ML-HSE06 + SOC gives Zn0.1875Cd0.8125Se/Cd0.3125Mg0.6875Se0.875Te0.125 on Hg0.0625Zn0.9375S(110) (remark: this method failed a lab check) a valence band offset of Zn$_{0.1875}$Cd$_{0.8125}$Se with respect to Cd$_{0.3125}$Mg$_{0.6875}$Se$_{0.875}$Te$_{0.125}$ of 0.19 eV.
ML-HSE06 + SOC predicts that Hg0.5Zn0.5S/ZnSe0.9375Te0.0625 on Ge(110) (remark: this method failed a lab check) has a valence band offset of Hg$_{0.5}$Zn$_{0.5}$S with respect to ZnSe$_{0.9375}$Te$_{0.0625}$ of -0.36 eV.